Estimates, from a fitted model

# ML-estimated volume modulus [gigapascals]
Sr2CaP2 41
DyO2 [Fm-3m] 190
AgP(GeO3)2 69
In3O4I [Pnna] 90
P7In 45
Mg0.6Zn0.4SiN2 190
K3Ba2TaN4 [C2/c] 42
Al0.72Sn0.08Co6.32Mo0.88 200